Machine-learning estimates, not calculations

P4/mbm V3B2(110) on Pm-3m Ti3AlN(100) | estimated r2SCAN+rVV10 | W_sep: 4.21 J m-2
CsCl-type NdZn(100)/bcc W(100) junction | estimated r2SCAN+rVV10 | W_sep: 3.98 J m-2
wurtz-stannite Cu2HgSiS4(010)/trigonal CaMg2As2(0001) junction | estimated r2SCAN+rVV10 | W_sep: 0.56 J m-2
monoclinic Co2Al9(001)/PbFCl-type BaHCl(101) junction | estimated r2SCAN+rVV10 (remark: this method failed a lab check: work of separation) | W_sep: 0.85 J m-2
I-42m Ag2ZnSnS4(110) on P-3m1 ZrS2(0001) | estimated r2SCAN+rVV10 | W_sep: 0.3 J m-2
fluorite-type NiSi2(110)/cubic Tm2O3(110) junction | estimated r2SCAN+rVV10 (remark: this method failed a lab check: work of separation) | W_sep: 1.71 J m-2
orthorhombic Ru5Si3(110)/rhombohedral BaTiO3(11-20) junction | estimated r2SCAN+rVV10 (remark: this method failed a lab check: work of separation) | W_sep: 1.63 J m-2
P21/c Co2Al9(101) on Cmcm YGe3(021) | estimated r2SCAN+rVV10 | W_sep: 2.39 J m-2
hexagonal TiB2(0001)/trigonal IrGe4(0001) junction | estimated r2SCAN+rVV10 | W_sep: 4.53 J m-2
P63/mmc Co(0001) on Fm-3m LiBr(100) | estimated r2SCAN+rVV10 (remark: this method failed a lab check: work of separation) | W_sep: 0.39 J m-2
Pm-3m Cu3Au(110) on C2/c LiTa3O8(110) | estimated r2SCAN+rVV10 (remark: this method failed a lab check: work of separation) | W_sep: 0.75 J m-2
hexagonal Mg(0001)/cubic SrMg(110) junction | estimated r2SCAN+rVV10 | W_sep: 1.16 J m-2
orthorhombic Pd3Te2(010)/cubic ZnSe(100) junction | estimated r2SCAN+rVV10 (remark: this method failed a lab check: work of separation) | W_sep: 0.86 J m-2
P6/mmm AlB2(10-11) on R-3c LaAlO3(10-14) | estimated r2SCAN+rVV10 (remark: this method failed a lab check: work of separation) | W_sep: 1.61 J m-2
fcc Rh(100)/cubic CuI(111)B junction | estimated r2SCAN+rVV10 (remark: this method failed a lab check: work of separation) | W_sep: 1.72 J m-2
tetragonal Y2BiO2(001)/hexagonal WN(0001) junction | estimated r2SCAN+rVV10 | W_sep: 4.72 J m-2
hexagonal Hf5Ge3(0001)/cubic CoAl(111) junction | estimated r2SCAN+rVV10 | W_sep: 4.57 J m-2
orthorhombic Ir2Si(010)/cubic BaZrO3(110) junction | estimated r2SCAN+rVV10 (remark: this method failed a lab check: work of separation) | W_sep: 1.56 J m-2
cubic V3Sb(110)/L12 ThRh3(100) junction | estimated r2SCAN+rVV10 | W_sep: 6.13 J m-2
CaCu5-type YCo5(0001)/hexagonal Zn(0001) junction | estimated r2SCAN+rVV10 | W_sep: 3.41 J m-2
perovskite NdRhO3(100)/sulvanite-type Cu3VSe4(110) junction | estimated r2SCAN+rVV10 | W_sep: 1.29 J m-2
Fd-3m LaPt2(100) on P63/mmc Re(10-10) | estimated r2SCAN+rVV10 | W_sep: 3.52 J m-2
tetragonal TiSb2(110)/orthorhombic CrB(010) junction | estimated r2SCAN+rVV10 | W_sep: 3.35 J m-2
orthorhombic SrCO3(101)/rhombohedral PrAlO3(01-12) junction | estimated r2SCAN+rVV10 | W_sep: 1.29 J m-2